Machine-learning estimates, not calculations

{"formula": "cubic Cs2PbCl6(110)/tetragonal KAlF4(001)", "xc": "surrogate r2SCAN+rVV10", "work of separation [J/m²]": 0.09}
{"formula": "C15 HfMo2(111)/L21 Co2FeAl(111)", "xc": "surrogate r2SCAN+rVV10", "work of separation [J/m²]": 4.97}
{"formula": "C15 MgCu2(100)/tetragonal Zr9S2(001)", "xc": "surrogate r2SCAN+rVV10", "work of separation [J/m²]": 3.16}
{"formula": "fcc Cu(100)/β-K2SO4(001)", "xc": "surrogate r2SCAN+rVV10", "remark": "this method failed a lab check: work of separation", "work of separation [J/m²]": 0.34}
{"formula": "AlB2-type YSi2(10-10)/tetragonal TaO2(110)", "xc": "surrogate r2SCAN+rVV10", "work of separation [J/m²]": 1.28}
{"formula": "I4/mmm TaNi2(001) on P42/mnm MgTa2O6(100)", "xc": "surrogate r2SCAN+rVV10", "remark": "this method failed a lab check: work of separation", "work of separation [J/m²]": 1.41}
{"formula": "cubic MgPd(111)/β-BaO2H2(001)", "xc": "surrogate r2SCAN+rVV10", "remark": "this method failed a lab check: work of separation", "work of separation [J/m²]": 1.06}
{"formula": "InSe(0001) (P-6m2)/zircon-type YVO4(100)", "xc": "surrogate r2SCAN+rVV10", "work of separation [J/m²]": 0.28}